Estimates, from a fitted model

For each compound: ML-estimated enthalpy of formation [eV/atom]; ML-estimated volume per atom [Å^3]; ML-estimated thermal conductivity [W/(cm K)]; ML-estimated modulus of elasticity [GPa]
In6S11Se6Sn8 | -0.56, 24.8, 0.0074, 46.2
NbNiF7 | -2.86, 13.42, 0.019, 53
Sm2Br3N | -2.13, 26.8, 0.014, 43.9
niobium germanide (Nb3Ge2) | -0.51, 16.61, 0.14, 258
Al6O16SeSr4 | -3.15, 15.57, 0.030, 99
Ta-Cu compound TaCu | 0.01, 14.97, 0.41, 182
Dy-Sc compound Dy3Sc2 | -0.08, 28.9, 0.09, 64
rubidium vanadium molybdenum oxide (Rb2V6MoO19) | -2.33, 14.61, 0.017, 68